Surrogate-model predictions

3C-SiC (space group F-43m), Au on C's site next to interstitial O
functional: ML-estimated HSE06
E_b for (Au_C-O_i)^{2-} formed from Au_C^{2-} + O_i^{0} (isolated defects minus complex): 0.71 eV

alpha-aluminium oxide (space group R-3c), Sn_Al–Na_Al complex
functional: ML-HSE06
E_b for (Na_Al-Sn_Al)^{0} formed from Na_Al^{-} + Sn_Al^{+} (isolated defects minus complex): 0.79 eV

monoclinic HfO2 (space group P21/c), interstitial Be next to interstitial C
functional: ML-estimated HSE06
remark: shallow levels aren't counted
(0/2−) defect level above the top of the valence band: 4.81 eV